Surrogate-model predictions

GaN, F_i–Hf_Ga pair by surrogate HSE06 -> pair binding energy (Hf_Ga^+1 + F_i^+1 → (Hf_Ga-F_i)^+2, positive = bound) 0.01 eV
4H-SiC, Be_i–Sn_C pair by ML-HSE06 -> pair binding energy (EF = Ev + Eg/2, positive = bound) 0.78 eV
ordered Hf0.5Zr0.5O2 (space group #7), Ta_Hf–Re_Hf pair, alloy with ordered site occupancy by ML-estimated HSE06 -> pair binding energy (EF = Ev + Eg/2, positive = bound) 0.01 eV
α-quartz SiO2 (space group P3221), Ag on Si's site next to Zn on Si's site by ML-HSE06 -> pair binding energy (Ag_Si^0 + Zn_Si^0 → (Ag_Si-Zn_Si)^0, positive = bound) 1.94 eV
theta-Al2O3 (space group #12), Cu_i–B_Al pair by estimated HSE06 -> pair binding energy (B_Al^0 + Cu_i^+2 → (B_Al-Cu_i)^+2, positive = bound) 0.79 eV
Si, Mn_i–Se_Si pair by ML-predicted HSE06 -> pair binding energy (p-type limit, EF = Ev, positive = bound) -0.53 eV
Ge, F_i–Li_Ge pair by ML-HSE06 -> pair binding energy (Li_Ge^-1 + F_i^+1 → (Li_Ge-F_i)^0, positive = bound) 1.68 eV
monoclinic Ga2O3, Ni_i–S_O pair by ML-estimated HSE06 -> pair binding energy (S_O^0 + Ni_i^+1 → (S_O-Ni_i)^+1, positive = bound) 0.11 eV
zinc-blende GaAs (space group F-43m), Sn on Ga's site next to interstitial Mn by surrogate HSE06 -> pair binding energy (Sn_Ga^+1 + Mn_i^0 + e⁻ → (Sn_Ga-Mn_i)^0, positive = bound) 0.13 eV
m-HfO2, Mn_i–Be_i pair by estimated HSE06 -> pair binding energy (n-type limit, EF = Ec, positive = bound) 0.31 eV
InGaZnO4 (space group #10), Co_i–N_O pair, alloy with ordered site occupancy by ML-estimated HSE06 -> pair binding energy (neutral defects, positive = bound) 1.59 eV
monoclinic ZrO2, Zn_Zr–In_Zr pair by ML-predicted HSE06 -> pair binding energy (Fermi level at the host's own trapped hole's level, positive = bound) 0.58 eV